Rough figures, taken from calculations and perturbed at random.

Using approximate r²SCAN, we find that the migration barrier for 3D diffusion for P hopping between interstitial positions in bixbyite scandium sesquioxide (Ia3̄, charge state -1) is 1.0 eV.
For C in place of N at the interface of Al0.25Ga0.75N on GaN(0001) (2.85×10¹⁴ per cm²), we find the approximate HSE segregation energy from bulk Al₀.₂₅Ga₀.₇₅N to be -0.28 eV.
Based on approximate HSE, the charge-state transition level (-1/-2) under the CBM for F on O's site next to interstitial H in cubic Y2O3 (Ia-3) is estimated at -0.48 eV.
For O migration by the vacancy mechanism in SiC (P63mc, 4H, on C's site, paired with a vacancy of C, charge +2), we find the approximate r²SCAN upper-bound migration barrier for 3D percolation to be about 5.46 eV.
Q: What is the approximate r²SCAN vacancy formation energy (Evf) for V_Ta-mediated Au_Ta diffusion in bcc elemental tantalum (Im3̄m)? A: about 3.2 eV.
We consider As in place of P at the interface of In0.5Al0.5P on In0.5Ga0.5P(001) (1.55×10¹⁴ per cm²), for which the approximate r²SCAN segregation energy from bulk In₀.₅Ga₀.₅P is about -0.03 eV.
With exchange and correlation described by approximate HSE, the charge-state transition level (+2/+1) referenced to the VBM for a nearest-neighbor C_O–V_O pair in alpha-aluminum(III) oxide (R3̄c) is about 2.71 eV.
With the approximate HSE functional, the E_bind (C_O (q = -2) + C_O (q = -2) -> (C_O–C_O) (q = -4), energy released on pairing) for a nearest-neighbor C_O–C_O pair in alpha-aluminum(III) oxide (R3̄c) (remark: C_O–C_O(-4) may not be converged; a level of C_O–C_O may be missing) works out to -0.27 eV.
Entry for an AlSb/In₀.₈₇₅Ga₀.₁₂₅As₀.₇₅Sb₀.₂₅ heterostructure, pseudomorphic on GaSb(110): approximate HSE06 with spin–orbit coupling VBM of AlSb relative to In₀.₈₇₅Ga₀.₁₂₅As₀.₇₅Sb₀.₂₅ = about -0.1 eV.
The charge-state transition level (+1/0) under the CBM that approximate HSE assigns to B on Si's site next to a vacancy of C in 3C-SiC (F-43m) (remark: at or just beyond a band edge in HSE06) is about -0.39 eV.
At the approximate r²SCAN level, the minimum segregation energy for Pt with Cl in solid solution (450 K) is -1.3 eV.
For C_La in hexagonal lanthanum sesquioxide (remark: C_La can rearrange into a lower defect), the metastable charge-state transition level (+1/0) under the CBM at the approximate HSE level of theory is 0.1 eV.
Property: E_bind (neutral defects, energy released on pairing); system: a nearest-neighbor La_Al–Ti_Al pair in α-aluminum(III) oxide; approximate HSE value: about 0.35 eV.
Approximate HSE06 with spin–orbit coupling | a Ge₁₋ₓSnₓ (x = 0.125)/ZnₓCd₁₋ₓSe (x = 0.8125) heterostructure, pseudomorphic on ZnSe₀.₈₁₂₅Te₀.₁₈₇₅(110) | VBM of Ge₀.₈₇₅Sn₀.₁₂₅ relative to Zn₀.₈₁₂₅Cd₀.₁₈₇₅Se | about 1.75 eV
Note that the approximate r2SCAN (VASP, relaxed, spin orbit: False) change in electron Schottky barrier height for In for Si in plane 4 (site 4, with 4 Si as neighbours) at a contact of amorphous Ni0.50Si0.50 on Si, sample 3 is about 0.43 eV.
With exchange and correlation described by approximate r²SCAN, the average segregation energy per defect for a Σ5(210) grain boundary in Ir with Si in hole 1 is about -1.28 eV.
For a SnS/Sb₂Te₃ heterobilayer, the approximate r2SCAN+rVV10 with HSE06 band edges CBM of SnS relative to Sb₂Te₃ is about 1.1 eV.
